Estimates, from a fitted model

Columns: ML-estimated volume per atom [Å³]; ML-estimated incompressibility [GPa]; ML-estimated thermal conductivity [W/(m K)]; ML-estimated modulus of elasticity [gigapascals]
Ga(MoO$_{4}$)Br 17.01 37 2.49 59
Ca$_{7}$Cu$_{3}$ (space group Pbca) 31.3 26 42.6 28.2
Si9Ag2Pd14 14.41 160 20.5 143
Mn$_{2}$Co$_{3}$H$_{24}$O$_{12}$F$_{12}$ (space group P$\bar{1}$) 9.07 31 1.78 41.3
Ni$_{0.3}$Fe$_{0.7}$Al$_{2}$O$_{4}$ 9.58 210 5.9 241
PbS$_{2}$Br$_{4}$O$_{4}$ 22.4 18 0.84 21.7
Na$_{3}$Ga$_{2}$Mo$_{5}$O$_{16}$ 11.59 130 3.31 158
Pb$_{3}$Ru$_{2}$ 21.4 100 1.55 96